Properties predicted by machine learning for materials that may not exist (not simulated directly)

Crystal; Functional; Remark; Formation energy [eV/atom]
amorphous Fe79Ge21 oxide; ML-r²SCAN+rVV10; a learned potential made the glass; -2.0
a-Ba₀.₅Al₀.₁₉Si₀.₁₇Ca₀.₁₄O₁.₂₇; ML-r²SCAN+rVV10; a learned potential made the glass; -3.2
amorphous W76Nb24; ML-r2SCAN; a learned potential made the glass; 0.4
amorphous Te90Al10 oxide; ML-r²SCAN+rVV10; a learned potential made the glass; -1.3
a-Nb₀.₆₁Ta₀.₃₃Al₀.₀₆O₂.₄₄; ML-r²SCAN+rVV10; a learned potential made the glass; -2.9
a-Ga₀.₁₉Te₀.₃₈Se₀.₄₃; ML-r²SCAN+rVV10; a learned potential made the glass; -0.2
a-Ta₀.₆₇Pb₀.₂₂Si₀.₁₁O₂.₁₂; ML-r²SCAN+rVV10; a learned potential made the glass; -2.8
a-Zr₀.₂₂C₀.₄₅H₀.₃₃ (density 2.087 g/cm³); ML-r²SCAN+rVV10; a learned potential made the glass; -0.2
a-Hf₀.₆₉Zr₀.₂₃La₀.₀₈O₁.₉₆; ML-r²SCAN+rVV10; a learned potential made the glass; -3.7
a-In₀.₅₆B₀.₁₈S₀.₂₆; ML-r²SCAN+rVV10; a learned potential made the glass; -0.2
amorphous hafnium silicon aluminum oxynitride (Si/(Hf+Si+Al) = 0.28, Al/(Hf+Si+Al) = 0.27, N/(N+O) = 0.52); ML-r²SCAN+rVV10; a learned potential made the glass; -2.3
a-Zr₀.₅₉Ta₀.₃₆Hf₀.₀₅O₂.₁₈; ML-r²SCAN+rVV10; a learned potential made the glass; -3.4
a-La₀.₉₅Ta₀.₀₅O₁.₅₅; ML-r²SCAN+rVV10; a learned potential made the glass; -3.7
a-Y₀.₃₁Te₀.₂₂Se₀.₂₉S₀.₁₈; ML-r²SCAN+rVV10; a learned potential made the glass; -1.3
a-Mg₀.₂₉Sn₀.₂₆Si₀.₂₂Ge₀.₂₃O₁.₇₁; ML-r²SCAN+rVV10; a learned potential made the glass; -2.3
a-In₀.₆₈Mg₀.₂₃Sn₀.₀₉O₁.₄₃; ML-r²SCAN+rVV10; a learned potential made the glass; -2.0
amorphous silicon zirconium oxynitride (Zr/(Si+Zr) = 0.09, N/(N+O) = 0.46); ML-r²SCAN+rVV10; a learned potential made the glass; -2.0
a-La₀.₃₁Hf₀.₂₆Al₀.₂₂Ta₀.₂₁O₁.₈₄; ML-r²SCAN+rVV10; a learned potential made the glass; -3.5
amorphous silicon titanium oxynitride (Ti/(Si+Ti) = 0.3, N/(N+O) = 0.47); ML-r²SCAN+rVV10; a learned potential made the glass; -2.1
amorphous silicon-nitrogen-hydrogen (53 at.% Si, 27 at.% N and 20 at.% H, density 2.261 g/cm³); ML-r²SCAN+rVV10; a learned potential made the glass; -0.4
a-In₀.₀₃Sb₀.₅Se₀.₄₇; ML-r²SCAN+rVV10; a learned potential made the glass; -0.1
a-As₀.₂₉Se₀.₇₁; ML-r²SCAN+rVV10; a learned potential made the glass; 0.0
Fe₀.₈Zr₀.₁₁B₀.₀₉ amorphous alloy; ML-r2SCAN; a learned potential made the glass; 0.1
a-Ga₀.₁₇As₀.₁S₀.₇₃; ML-r²SCAN+rVV10; a learned potential made the glass; -0.2